Machine-learning estimates, not calculations

{"formula": "diamond-cubic germanium", "sg": "Fd-3m, no. 227", "case": "Pt_{Ge}-Hᵢ complex", "xc": "ML-predicted HSE06 hybrid DFT", "E_bind for neutral pair from neutral constituents (> 0 is attractive) [eV]": 1.52}
{"formula": "GaAs", "sg": "F-43m", "case": "Al migration by the interstitial mechanism, zinc-blende, charge 0", "xc": "ML-r2SCAN meta-GGA", "migration barrier [eV]": 1.29}